Estimates for ideal, clean interfaces

TiRu(110) [Pm-3m]/Cd(0001) [P63/mmc] interface / ML-estimated r2SCAN+rVV10 / interfacial work of separation 2.36 J m-2
KNbO3(010) [Amm2]/Na2Se(111) [Fm-3m] interface / ML-estimated r2SCAN+rVV10 / interfacial work of separation 0.44 J m-2
Pd(001) on Al-ended V2AlC(0001) (211 MAX structure) / ML-estimated r2SCAN+rVV10 (remark: this method has passed no lab check, and failed one on pairs that react) / interfacial work of separation 4.9 J m-2
ZnAl2S4(110) [Fd-3m]/CuInSe2(110) [I-42d] interface / ML-estimated r2SCAN+rVV10 / interfacial work of separation 0.48 J m-2